Surrogate-model predictions

ML-predicted r2SCAN+rVV10 run on Sr2Sn (100)/NaMgF3 (010) finished: work of separation = 0.7 J m⁻²
ML-predicted r2SCAN+rVV10 run on AgBr (111)/LaOF (101) finished: work of separation = 0.6 J m⁻²
ML-predicted r2SCAN+rVV10 run on Pca21 CoAsS(010) on P21/m ZrSe3(001) finished: work of separation = 0.3 J m⁻²
ML-predicted r2SCAN+rVV10 run on TaN-terminated Ta2N (11−21)/Pb (001) interface (remark: this method has passed no lab check, and failed one on pairs that react) finished: work of separation = 1.9 J m⁻²
ML-predicted r2SCAN+rVV10 run on PtSi (101)/SrAl4O7 (110) (remark: this method failed a lab check: work of separation) finished: work of separation = 1.5 J m⁻²
ML-predicted r2SCAN+rVV10 run on Ca4P2O (110)/GdNbO4 (22-1) finished: work of separation = 0.9 J m⁻²
ML-predicted r2SCAN+rVV10 run on InAs (110)/BaBiO3 (111) finished: work of separation = 1.4 J m⁻²
ML-predicted r2SCAN+rVV10 run on Cd (0001)/Na2S (110) (remark: this method failed a lab check: work of separation) finished: work of separation = 0.5 J m⁻²
ML-predicted r2SCAN+rVV10 run on Pnnm CrB4(100) on P-3m1 MgI2(01-11) (remark: this method failed a lab check: work of separation) finished: work of separation = 1.6 J m⁻²
ML-predicted r2SCAN+rVV10 run on Po (100)/ferroelectric orthorhombic HfO2 (100) (remark: this method failed a lab check: work of separation) finished: work of separation = 0.5 J m⁻²
ML-predicted r2SCAN+rVV10 run on Pnma Pd3B(001) on P21/m ZrTe3(10-1) finished: work of separation = 1.6 J m⁻²
ML-predicted r2SCAN+rVV10 run on I41/amd Sn(101) on R-3m RbLuO2(0001) (remark: this method failed a lab check: work of separation) finished: work of separation = 0.4 J m⁻²